# Predictions of a model fitted to DFT (not first-principles results)

Calculations on a neutral vacancy on the Mg sublattice in ordered LaMg$_{0.5}$Zn$_{1.5}$ (P-3m1) (Mg-rich conditions) with ML-r2SCAN yield a ΔE$_{f}$ of 1.07 eV.
Calculations on a neutral vacancy on the Sc sublattice in Ga$_{3}$Ir$_{2}$Sc$_{3}$ (P6$_{3}$/mcm) (Sc-rich conditions) with ML-r2SCAN yield a ΔE$_{f}$ of 2.96 eV.